At the ML-HSE06 with spin–orbit coupling level, the AlxGa1−xSb (x = 0.0625)/InxAl1−xAs (x = 0.0625) heterojunction, (001) orientation, at the in-plane lattice constant of GaSb (remark: this method failed a lab check) shows a hole barrier from the first layer into the second of 0.78 eV. At the ML-r²SCAN level, amorphous Sr52U22Ta19Si7 oxide (remark: a learned potential made the glass) shows a formation energy of -3.03 eV/atom. According to ML-r2SCAN+rVV10 with HSE06 band edges, P-6m2 MoP(0001) on P-3m1 BaMg2Sb2(0001) (remark: this method failed a lab check) has an electron barrier of 0.14 eV. At the ML-HSE06 with spin–orbit coupling level, the AlSb/InAs1−xSbx (x = 0.125) heterojunction, (001) orientation, at the in-plane lattice constant of InAs (remark: this method failed a lab check) shows an electron barrier from the first layer into the second of -1.36 eV.